Approximate values from a learned model for materials that may not exist (not simulated directly)

(130)-oriented Ba₇GeN₆ surface (Pbcn, no. 60), from the bulk band edges
functional: ML-r²SCAN
ionization energy: 1.82 eV

KCl (001) covered by Al (111)
functional: ML-r2SCAN+rVV10 with HSE06 band edges
φ_Bn: 2.68 eV